At the ML-r2SCAN level, K5Li6B11O22 in C2 shows an electron band mass of 0.67 m_0.